Estimates, from a fitted model

# ML-estimated stiffness coefficient C12 [gigapascals]
Yb0.9Ba0.1, 13.0
AsCeNi5, 111
tellurium hexafluoride, 4.23
Ta3.32Ni9.68, 190
Nb0.46Mo0.54, 147
Sr2Ag3Br4Cl3, 25.8
Ia-3d Mn1.701Ba0.729Fe0.47Sr0.12Al1.98Si3O12, 105
KGa, 13.5
Cs2Se2, 7.7
K7LaS5, 17.4
Mn2Ni7, 136
SrBrCl, 19.2
CsBr0.92Cl0.08, 9.3
Zr0.81Se1.7S0.3, 25.7
LuFe2B2C, 138
Ni2PtO4, 142